# Surrogate-model predictions for real and hypothetical materials (not first-principles results)

Calculations on amorphous Y2O3-Ta2O5-B2O3 (molar ratio 39:38:23) with ML-r2SCAN+rVV10 (remark: a learned potential made the glass) yield a density of 6.1 g/cm³.

With ML-DFT-r2SCAN, we obtain for an isolated V solute atom in Zn (Fm-3m, No. 225) a heat of solution from its element of 0.2 eV.